These calculated values have been blurred a little, so none is exact.

This section concerns the nitrogen-arsenic pair (N_{O}–As_{Si}) in quartz (silica) (P3221, trigonal), whose transition level ε(+/0) measured from the VBM in approximate PBE0 is about 2.2 eV.
Our approximate r2SCAN estimate of the transition level ε(0/-) measured from the VBM for a vacancy of O next to a vacancy of O in wurtzite BeO (P63mc) is 7.21 eV.
In this work, the transition level ε(0/2-) measured from the VBM for Ga on Si's site next to interstitial Cu in α-quartz SiO2 (P3221) (remark: the host may rearrange around Ga_Si–Cu_i(-2)) at the approximate r2SCAN level is 5.41 eV.
If you need the transition level ε(7+/4+) measured from the VBM for C on O's site next to Cl on O's site in monoclinic ZrO2 (P21/c) (remark: the host may rearrange around C_O–Cl_O(+7); C_O–Cl_O(+7) may not be converged; a level of C_O–Cl_O may be missing), approximate PBE0 gives 2.6 eV.
Turning to the fluorine-calcium pair (F_{O}–Ca_{Al}) in α-alumina (R-3c, rhombohedral), the approximate r2SCAN transition level ε(0/2-) measured from the VBM amounts to about 7.05 eV.
The value we adopt for the approximate r2SCAN transition level ε(+/-) measured from the VBM of interstitial H next to interstitial O in β-Ga2O3 (C2/m) is 1.50 eV.
With the approximate HSE06 functional, the transition level ε(2-/4-) measured from the VBM for the vacancy-silicon pair (v_{La}–Si_{Al}) in rhombohedral lanthanum aluminate (R-3c, rhombohedral) (remark: at or just beyond a band edge in HSE06) works out to about 6.0 eV.
For the transition level ε(2+/+) measured from the VBM for the carbon-carbon pair (C_{Ga}–C_{Ga}) in gallium nitride, the approximate r2SCAN value is about 2.0 eV.
For reference, the approximate PBE0 transition level ε(4+/3+) measured from the VBM for carbon on the oxygen site in polar orthorhombic hafnium oxide (Pca21, orthorhombic) (remark: the host may rearrange around C_O(+4)) is about 3.2 eV.
